KLuS2 (potassium lutetium sulfide) (Pmmm) was studied in ML-r2SCAN, where its ion-clamped dielectric constant equals 4.6.

Within ML-r2SCAN+U and HSE06, FeHfNbO6 (C2) is found to have an ion-clamped dielectric constant of 5.2.

CoFeTe2 (Pc) was studied in ML-r2SCAN, where its electronic contribution to the dielectric constant from r2SCAN equals 14.

Within ML-r2SCAN, Li5CaZnAs3 (P6_3mc) is found to have an electronic contribution to the dielectric constant from r2SCAN of 7.9.

Within ML-HSEsol, RaAl4Se7 (Pc) is found to have an ion-clamped dielectric constant of 5.1.

Within ML-HSE06, Tl3Al9O2Se13 (P-6) is found to have an ion-clamped dielectric constant of 5.4.

K2LiInP2 (Ibam) was studied in ML-r2SCAN and r2SCAN+rVV10, where its ion-clamped dielectric constant equals 6.1.

Within ML-HSE06, SrSn3S4 (P-62c) is found to have an ion-clamped dielectric constant of 9.